Neural-network predictions for real and hypothetical materials:

Crystal & Space group & Functional & Product of electrical resistivity ρ and carrier mean free path λ [×10⁻¹⁶ Ω m²] \\
\hline
HfPdPtAu & I-4m2 & ML-r2SCAN & 15.9 \\